ML estimates for materials that may not exist:

[ML-r2SCAN+U] Ca2CrNb2O8 [P-1, triclinic]: hole effective mass m_h* = 23 m_e
[ML-r2SCAN] Cs5PdAs2(10-12) [P63/mmc, hexagonal]: specific surface energy = 0.2 J/m^2
[ML-r2SCAN] SrRhZn3 [Cmcm, orthorhombic]: bare plasma frequency ω_pl = 4.1 eV
[ML-r2SCAN+rVV10 with HSE06 band edges] orthorhombic Ru4Si3 (001)/rhombohedral BaSiF6 (10-10) interface (remark: this method failed a lab check): φ_Bn = 3.8 eV
[ML-r2SCAN+rVV10 with HSE06 band edges] L12 TmIn3 (100)/monoclinic GaTe (20-1) interface (remark: this method failed a lab check; 4f levels left out): φ_Bn = 0.5 eV
[ML-r2SCAN+U] FrCuMnF6 [P-1, triclinic] (remark: without LO-TO splitting): highest optical phonon frequency at Γ = 578 1/cm
[ML-r2SCAN+rVV10] Ru2Se3S [P21/c]: K_0 = 162 GPa
[ML-r2SCAN] Nb, Pd at infinite dilution: dissolution energy from the elemental solute = -0.9 eV
[ML-PBEsol+U] In2RuO5 [P21/c] (remark: without LO-TO splitting): highest optical phonon frequency at Γ = 712 1/cm
[ML-r2SCAN] Sb [Im-3m]: α_V/3 at 300 K = 20 ×10⁻⁶ K⁻¹
[ML-r2SCAN] Sr2Cs2Ga [C2/c, monoclinic]: enthalpy of formation = -0.1 eV/atom
[ML-HSE06] SrTi2O5 [Cmcm, orthorhombic], point defect O_i (remark: further charges may be stable): donor level (1+/0) above E_v = 1.1 eV
[ML-r2SCAN+rVV10] amorphous Si19.5Al14.4La2.2O63.9 (remark: a learned potential made the glass): modulus of elasticity = 83 GPa
[ML-r2SCAN+rVV10 with HSE06 band edges] Pb (111)/AlF3 (01−12) (rhombohedral trifluoride type): φ_Bn = 1.3 eV
[ML-r2SCAN+rVV10] Y6GaSe3 [P21/m, monoclinic]: bare plasma frequency ω_pl = 1.6 eV
[ML-r2SCAN+rVV10] RbFrS [Pnma], neutral Fr vacancy, Fr-rich: E_form = 2.6 eV
[ML-HSE06] ZnP4 [P41212], O on P's site (remark: further charges may be stable): donor level (1+/0) above E_v = 0.9 eV
[ML-r2SCAN+rVV10] Sr21MgPoTe28Se7 [P-1, triclinic], neutral point defect v_Se, μ_Se at the Se-rich limit: E_form = 2.1 eV
[ML-r2SCAN with HSE06 band edges] CaWO4 [I41/a, tetragonal], point defect Nb_W (remark: further charges may be stable): acceptor level (0/1−) above E_v = 1.4 eV
[an ML model of the study of a defect (r2SCAN, against HSE06's band edges, with one trapped carrier's self-interaction removed)] Ag2ZnIn2S5 [Cm, monoclinic], point defect O_i (remark: further charges may be stable): ΔH_f of the defect at E_F = E_VBM + E_g/2 in its most favorable growth limit = 1.6 eV
[ML-r2SCAN+rVV10] amorphous Si18.7Ti16.6O53.1N11.7 (remark: a learned potential made the glass): modulus of elasticity = 102 GPa
[ML-r2SCAN] CaY2F8 [P4/mmm, tetragonal]: G-modulus = 40 GPa
[ML-r2SCAN+rVV10] amorphous As21Ge79 (remark: a learned potential made the glass): density ρ = 5.2 g/cm^3
[ML-r2SCAN+rVV10 with HSE06 band edges] P21/m ZrSe3(001) on Pnma YF3(010): valence band offset E_v(film) − E_v(substrate) = 4.9 eV